Estimates, from a fitted model

# ML-estimated hardness [HV]; ML-estimated melting temperature [K]; ML-estimated atomic volume [Å³/atom]; ML-estimated thermal conductivity [W/(m K)]; ML-estimated bulk modulus B [gigapascals]
La-Co compound La0.95Co0.05: 63, 978, 36.6, 6.8, 27
Na0.6Fe2.4N1.08: 669, 1281, 11.67, 8, 120
Y-Tb compound Y0.7Tb0.3: 51, 1572, 32.8, 9, 40
VFe2Si2: 1184, 1694, 11.96, 6.4, 190
Si2N1.3P0.7O: 1420, 1876, 13.76, 16, 80
La2GdNbO7 (lanthanum gadolinium niobium oxide): 665, 2263, 14.41, 0.9, 120
RbTl3Ag4Te4 (rubidium thallium silver telluride): 78, 888, 29.2, 0.27, 29
Fe2CuO3 (iron copper oxide): 555, 1537, 11.01, 6.3, 150
Ge6Pb5: 201, 590, 29.7, 4.1, 50
Co10Cr10O40Mn40: 573, 1688, 11.63, 3.5, 130
Si2CS: 861, 1337, 15.54, 39, 49
Ir-Al compound Ir2Al: 868, 2025, 14.12, 13, 280
AgCuHgGeTe4: 158, 834, 29.3, 0.9, 48
Nb1.84Ta0.16FeC (niobium tantalum iron carbide): 1123, 2085, 13.11, 11, 240
NiGa2Se4 (nickel gallium selenide): 281, 1215, 22.4, 3.7, 39
Sn2Ni7: 450, 1464, 12.63, 44, 180
HgPt2S3 (mercury platinum sulfide): 243, 1209, 19.11, 3.2, 78
Ni5Ge (nickel germanide): 399, 1378, 11.24, 23, 190
Be3Ga2Ge6O18: 1047, 1744, 12.11, 6.9, 150
Hf-Au-Pt compound HfAuPt: 337, 2139, 17.45, 17, 190
CaBe2In2: 374, 1206, 19.71, 37, 61
LaCrHf2Rh2Ge3: 683, 1777, 18.00, 3.5, 140
CoSiNi2: 417, 1433, 10.70, 26, 220
BaSmCuSe3 (barium samarium copper selenide): 223, 1503, 26.2, 1.1, 48
MgCo5Ge3 (magnesium cobalt germanide): 808, 1359, 13.02, 13, 150
Cu0.03As1.94Se2.19S0.75: 54, 597, 25.7, 1.2, 17